{"compound": "LiTiVO4", "space_group": "P4322", "method": "ML-r²SCAN+U", "vibrational contribution to the free energy at 100 K [meV atom⁻¹]": 73}
{"compound": "MgInAlTe4", "space_group": "I-4", "method": "ML-r²SCAN+rVV10", "vibrational contribution to the free energy at 100 K [meV atom⁻¹]": 19}